Neural-network predictions (not first-principles results).

Ag₆Ti₂O₇ in C2/m, monoclinic by ML-r2SCAN shifted to the HSE06 gap → estimated E_onset − Eg 0.517 eV
TlMn(NiO₃)₂ in P-1, triclinic by ML-r2SCAN+U shifted to the HSE06 gap → estimated E_onset − Eg 0.194 eV